# Machine-learning estimates for real and hypothetical materials

HfCl4 (P2/c) was studied in ML-r2SCAN+rVV10, where its elastic modulus c13 equals 7 GPa.
AgBiGeTe4 (#82) was studied in ML-r²SCAN, where its elastic modulus c13 equals 19 GPa.
Ba3La2Zn2 (Immm) was studied in ML-r²SCAN, where its elastic modulus c13 equals 10 GPa.
Within ML-r²SCAN, La8FeCu2 (#12) is found to have an elastic modulus c13 of 21 GPa.
LiSrNiF6 (#163) was studied in ML-r2SCAN+U, where its elastic modulus c13 equals 48 GPa.
MnAl2Se2S2 (#5) was studied in ML-r²SCAN, where its elastic modulus c13 equals 33 GPa.
Ca4Al2Cu2RuO4 (#139) was studied in ML-r²SCAN, where its elastic modulus c13 equals 61 GPa.
Within ML-r²SCAN, Zr2Ta2C3 (#166) is found to have an elastic modulus c13 of 140 GPa.
YBiO3 (#160) was studied in ML-r2SCAN+rVV10, where its elastic modulus c13 equals 46 GPa.
Ni3S4 (C2/m) was studied in ML-r²SCAN, where its elastic modulus c13 equals 56 GPa.
Within ML-r²SCAN, SrOs2Si2 (#164) is found to have an elastic modulus c13 of 61 GPa.
Within ML-r2SCAN+U, Rb2NaVOF5 (#107) is found to have an elastic modulus c13 of 27 GPa.
La3Mg4Sn4 (Immm) was studied in ML-r²SCAN, where its elastic modulus c13 equals 26 GPa.
Within ML-r²SCAN, ScHfZrAl (#47) is found to have an elastic modulus c13 of 67 GPa.
Within ML-r2SCAN+rVV10, C15H14N2O4 (Pnc2) is found to have an elastic modulus c13 of 11 GPa.
PdAl2S4 (Pmn21) was studied in ML-r²SCAN, where its elastic modulus c13 equals 24 GPa.
Within ML-r²SCAN, Zr4CuAl (I422) is found to have an elastic modulus c13 of 84 GPa.
Ba2MnMoP2O12 (P1) was studied in ML-r2SCAN+U, where its elastic modulus c13 equals 45 GPa.
Within ML-r²SCAN, Sc4Ga3Ir (#44) is found to have an elastic modulus c13 of 61 GPa.
Hf6Be4Si4AuC3 (#174) was studied in ML-r²SCAN, where its elastic modulus c13 equals 103 GPa.
Within ML-r²SCAN, FeRuRhPt (Pmmm) is found to have an elastic modulus c13 of 199 GPa.
Within ML-r²SCAN, Sc2PtZrN (#123) is found to have an elastic modulus c13 of 89 GPa.
CaRh6Y3Si (P-6m2) was studied in ML-r²SCAN, where its elastic modulus c13 equals 97 GPa.
Within ML-r²SCAN, Mg2RuAl (#99) is found to have an elastic modulus c13 of 44 GPa.
ThAl2B2C (#139) was studied in ML-r²SCAN, where its elastic modulus c13 equals 75 GPa.
CdNiPdO4 (#74) was studied in ML-r2SCAN+U, where its elastic modulus c13 equals 140 GPa.
Cr3NiAs4S8O8 (C2/c) was studied in ML-r2SCAN+U, where its elastic modulus c13 equals 17 GPa.
CaFeSb4O12 (#2) was studied in ML-r2SCAN+U, where its elastic modulus c13 equals 82 GPa.
Within ML-r²SCAN, YSc(AsO4)2 (#119) is found to have an elastic modulus c13 of 106 GPa.
ScTiSi (Pnma) was studied in ML-r²SCAN, where its elastic modulus c13 equals 52 GPa.
CaIrZn3 (#62) was studied in ML-r²SCAN, where its elastic modulus c13 equals 67 GPa.
Within ML-r²SCAN, Y5MnZn4 (P4/mmm) is found to have an elastic modulus c13 of 47 GPa.